Properties predicted by machine learning for known or invented materials

Q: What does ML-r2SCAN give for the nickel molybdenum fluoride Ni3Mo2F12 (space group P-42_1m)?
A: The shear modulus is 33.8 GPa.

Q: What does ML-r2SCAN give for TiLaN4 (space group I41/amd)?
A: The shear modulus is 44.4 GPa.